VMn2Al3 [P4mm] / ML-r2SCAN / free-carrier plasma frequency 3.20 eV
Mn3Si3Mo3RuRh2 [P4/mmm] / ML-r2SCAN / free-carrier plasma frequency 2.93 eV
ScZn4 [I4/mmm] / ML-r2SCAN / free-carrier plasma frequency 6.48 eV
Y4NbSnSb2 [I4/mcm] / ML-r2SCAN / free-carrier plasma frequency 2.11 eV